Compound & Symmetry & Method & Remark & Result \\
\hline
Tl$_{2}$Sn$_{2}$S$_{5}$(001) surface & C2/c, #15 & ML-r2SCAN+rVV10 & - & surface energy per unit area 0.3 J/m² \\
Li(110) coating on MgF$_{2}$(100) & - & ML-r2SCAN+rVV10 & this method failed a lab check & W$_{sep}$ 0.5 J/m² \\
Er(IO$_{3}$)$_{3}$ & P2$_{1}$/c, #14 & ML-r2SCAN meta-GGA & - & CBM effective mass 2.3 m_e \\
Ca$_{4}$Al$_{3}$Sn$_{3}$Pd$_{12}$ & I4/mmm, #139 & ML-r2SCAN meta-GGA & - & predicted VBM–CBM gap 0.0 eV \\